Calculated results with some random noise added

Compound & Symmetry & Case & Functional & Result \\
\hline
3C-carborundum & F-43m & B_C-N_C associate & approximate HSE & Eb for neutral pair from neutral constituents (energy cost of separating the pair) 2.31 eV \\
zircon (ZrSiO4) & - & F_O-N_O associate & approximate HSE & Eb for (F_O-N_O) (q = +2) formed from F_O (q = +1) + N_O (q = +1) (energy cost of separating the pair) -0.2 eV \\
wurtzite GaN & P63mc & P on N's site next to a vacancy of N & approximate HSE & (-1/0) thermodynamic transition level above the valence band edge 2.95 eV \\
aluminium & - & vacancy-assisted diffusion of substitutional Ge on Al sites & approximate r²SCAN & migration barrier for 3D percolation 0.96 eV \\